None of the values below was calculated or measured; each is a machine-learned estimate of what the named method would yield. Some random noise has been added.

The relaxed work of separation (impurity left on the energetically preferred surface) obtained with ML-estimated r2SCAN+rVV10 for the CoAl(110)/MoB2(10-14) (rhombohedral MoB2 structure) interface after the addition of H at an areal density of 5.7 nm^-2 (remark: this method has passed no lab check, and failed one on pairs that react) is 2.8 J/m².
Property: interstitial detachment energy (cost of moving the added interstitial far from the cluster, all species neutral); system: one Cl atom in an interstitial position attached to a vacancy whose nearest neighbours include four Bi in germanium; ML-estimated HSE06 value: 0.77 eV.
As for the amorphous Mg0.8Al0.2O1.1/Si(001) interface with interstitial Pt (remark: an idealized interface; a learned potential made the glass), the segregation energy (dopant energy at the best interface site minus that inside the semiconductor) with ML-estimated r2SCAN comes out at about -0.77 eV.
Applied to YGa6 on SiGe(001) with one P atom in place of a host Si atom at the interface (remark: an idealized interface), ML-estimated r2SCAN gives the segregation energy (negative when the best interface site is more stable than a site inside the semiconductor) as -0.9 eV.
The entry for the Pt(111)/Pt-ended delafossite-type PtCoO2(0001) interface with S at an areal density of 6.3 nm^-2 (remark: this method has passed no lab check, and failed one on pairs that react) records the ML-estimated r2SCAN+rVV10 relaxed separation work as about 1.9 J/m2.
When interstitial Na as a nearest neighbour of a vacant lattice site in Si (Fd-3m) is treated with ML-estimated HSE06, the pairing energy (isolated neutral defects minus neutral pair, positive if bound) is 2.16 eV.
For reference, the ML-estimated r2SCAN interface segregation energy (referenced to the dopant inside the semiconductor, negative if the best interface site attracts it) for Ti at an interstitial site located at the Si(001)/WB boundary (remark: an idealized interface) is about -2.8 eV.
The ML-estimated HSE06 result for the binding energy (neutral pair relative to its separate neutral parts, positive if bound) of a complex of O on the Sb sublattice and the V_Sb defect at nearest-neighbour separation in zinc-blende GaSb is 1.6 eV.
With the ML-estimated HSE06 functional, the neutral-pair binding energy for the Bi-on-O substitution directly beside substitutional B on the Ti site in TiO2 (P42/mnm) works out to 3.95 eV.
